Output of a DFT surrogate for possibly hypothetical materials (not simulated directly)

We ran ML-HSE06 on Cs2PbZnO4 [Pc] and found that its electronic permittivity is 3.5.

We ran ML-r2SCAN and r2SCAN+rVV10 on ordered Zn0.6Cd0.1Hg0.3Se [P-1] and found that its static dielectric constant is 13.

When bilayer PdSeO3 is calculated with ML-r2SCAN+rVV10 (remark: this method failed a lab check), the work of separation is 0.41 J/m².

We ran ML-r2SCAN+rVV10 on the Y4GeO2(023) surface [Cmcm] and found that its work function is 3.1 eV.